Neural-network predictions (not calculations).

Cu2BaSe2 (R-3m, No. 166) by ML-r2SCAN meta-GGA => hole mass (along c) 1.4 m_e
SrAgScSe3 (Pnma) by ML-r2SCAN meta-GGA => hole mass (along c) 1.2 m_e
Mg9Sc6Fe2Ni3O30 (Cmmm) by ML-r2SCAN+U => hole mass (along c) 4 m_e
AsHS2 (Pna21, No. 33) by ML-r2SCAN+rVV10 => hole mass (along c) 1.7 m_e
CuHgSeBr (P1) by ML-r2SCAN meta-GGA => hole mass (along c) 2.2 m_e
BaLaBS4 (P21/m, No. 11) by ML-r2SCAN+rVV10 => hole mass (along c) 1.3 m_e
Ac(MoO4)Cl (C2/m, No. 12) by ML-r2SCAN meta-GGA => hole mass (along c) 0.6 m_e
K3CoCl6 (I4/m) by ML-r2SCAN+U => hole mass (along c) 5 m_e
CsSr2GaF8 (R-3m, No. 166) by ML-r2SCAN meta-GGA => hole mass (along c) 14 m_e
Hf4SbO6(AsO4)3 (Cm, No. 8) by ML-r2SCAN meta-GGA => hole mass (along c) 9 m_e
Ag2ScGaS4 (Pmn21, No. 31) by ML-r2SCAN meta-GGA => hole mass (along c) 2.6 m_e
CaSnP2 (C2/c, No. 15) by ML-r2SCAN meta-GGA => hole mass (along c) 0.6 m_e
C7H3Cl2Ni (C2/m, No. 12) by ML-r2SCAN+rVV10 => hole mass (along c) 2.0 m_e
stannous selenide (R3m, No. 160) by ML-r2SCAN+rVV10 => hole mass (along c) 0.16 m_e
K3AlAs2 (Ibam) by ML-r2SCAN+rVV10 => hole mass (along c) 0.9 m_e
BaCaTi2N4 (P4mm) by ML-r2SCAN meta-GGA => hole mass (along c) 4 m_e
TlLi3S2 (C2/m, No. 12) by ML-r2SCAN meta-GGA => hole mass (along c) 0.6 m_e
Cs4I3Br (Cmmm) by ML-r2SCAN+rVV10 => hole mass (along c) 2.9 m_e
HgCrNpO6 (P-31c, No. 163) by ML-r2SCAN meta-GGA => hole mass (along c) 5 m_e
Cs2K3Na3MgF10 (Cc, No. 9) by ML-r2SCAN meta-GGA => hole mass (along c) 17 m_e
CaMg3Cr4O16 (P-1) by ML-r2SCAN meta-GGA => hole mass (along c) 11 m_e
Rb2BaPa2S7 (I4/mmm, No. 139) by ML-r2SCAN+rVV10 => hole mass (along c) 5 m_e
BiBS3 (Ama2, No. 40) by ML-r2SCAN+rVV10 => hole mass (along c) 1.3 m_e
Mn2NbO5 (P63/m) by ML-r2SCAN meta-GGA => hole mass (along c) 4 m_e
NaLa2GaS5 (Cmc21) by ML-r2SCAN meta-GGA => hole mass (along c) 1.7 m_e
Si4SN3F5 (Pc, No. 7) by ML-r2SCAN meta-GGA => hole mass (along c) 5 m_e
Sr2CaAlO4F (Fmmm, No. 69) by ML-r2SCAN meta-GGA => hole mass (along c) 2.0 m_e
Na3Ag3P2 (R-3m, No. 166) by ML-r2SCAN+rVV10 => hole mass (along c) 1.3 m_e
KCdAsS4 (R-3, No. 148) by ML-r2SCAN meta-GGA => hole mass (along c) 4 m_e
ordered Rb0.5Cs0.5SnP (P3m1, No. 156) by ML-r2SCAN+rVV10 => hole mass (along c) 0.24 m_e
AlGeS3 (P-31m, No. 162) by ML-r2SCAN+rVV10 => hole mass (along c) 0.9 m_e
MnSi2SCl2O4 (I41md, No. 109) by ML-r2SCAN meta-GGA => hole mass (along c) 12 m_e